Approximate values: calculated results with some random noise added.

The approximate HSE06 number for the complex binding energy (positive means attraction) for Fermi level at the host's own trapped hole's level of Ba on Hf's site next to interstitial Li in monoclinic HfO2 (P21/c) (remark: the host may rearrange around Ba_Hf–Li_i(+1); the host may rearrange around Ba_Hf(+1); a lower state of Ba_Hf(+1) may be missing) is -0.69 eV.
Going by approximate PBE0, the trap level Et − Ev (0/+2) for an O-site vacancy in rutile GeO2 (P42/mnm) should be about 2.99 eV.
Approximate r²SCAN+rVV10 with HSE06 band edges predicts the VBM of HfZrO4 relative to WO3 for triclinic HZO(001) [baddeleyite (001)] deposited on tungsten trioxide (001) to be 1.53 eV.
For a system consisting of a defect pair of substitutional C on the N site and substitutional Y on the Al site in AlN, the approximate r2SCAN E_rel (lowest found at r = 3.08 Å, q = -1, zero at the nearest pair) is -0.9 eV.
Using approximate HSE06, we find that the complex binding energy (positive means attraction) for EF at the VBM for a defect pair of substitutional B on the Si site and a Si antisite on the Hf site in zircon-type HfSiO4 (remark: the host may rearrange around B_Si–Si_Hf(+2); the host may rearrange around Si_Hf(+2)) is 0.5 eV.
Based on approximate r2SCAN, the migration energy in the (0 0 1) plane for migration of the Ca interstitial in BN (P63/mmc, hexagonal, q=+2) is estimated at about 0.01 eV.
Note that the approximate r2SCAN formation energy ΔEf per vacancy for In migration by the vacancy mechanism in Ir (Fm-3m, fcc, on Ir's site, paired with a vacancy of Ir) is 1.4 eV.
[approximate HSE06 + SOC] The change in electron barrier height (ΔΦB,n) for the Ga-for-Si substitution in layer 2 of a-Ti0.50Si0.50/Si interface sample 7 (site 3, NN: 1 Ti + 4 Si) is about 0.37 eV.
Estimated VBM of Mo0.75W0.25S2 relative to PbI2 for 1L-lead iodide/1L-W0.25Mo0.75S2 (remark: this method failed a lab check: barrier for holes) (approximate r²SCAN+rVV10 with HSE06 band edges): 1.52 eV.
The approximate r2SCAN segregation energy at the most favorable site for Zn in the Mo matrix (T = 500 K) is -1.10 eV.
[approximate r²SCAN (Ansatz, unrelaxed)] The energy change on segregation from the bulk for the P dopant occupying Si site 1 in layer 5 of an amorphous Ti0.50(Si,Ge)0.50 contact to Si0.5Ge0.5 (2 Ge and 2 Si nearest neighbors, sample 2) is about -0.1 eV.
Our approximate HSE06 estimate of the trap level Et − Ev (0/+1) for substitutional Mg on the Zr site in m-ZrO2 (remark: the host may rearrange around Mg_Zr(+1)) is 1.0 eV.
Modelling F as an interstitial at the interface of Si0.5Ge0.5 on Ge(001) (0.78×10¹⁴ per cm²) (remark: the alloy is an ordered stand-in) with approximate r2SCAN, one finds that the segregation energy relative to bulk germanium is about -0.15 eV.
For a system consisting of Ba2PdF6(100) deposited on iron trigallide (001), the approximate r²SCAN+rVV10 with HSE06 band edges VBM of Ba2PdF6 relative to FeGa3 is -2.55 eV.
The table lists the approximate HSE06 complex binding energy (positive means attraction) for Y_{La}^{0} + Y_{La}^{0} → (Y_{La}–Y_{La})^{0} for a defect pair of substitutional Y on the La site and substitutional Y on the La site in hexagonal La2O3 as about 0.09 eV.
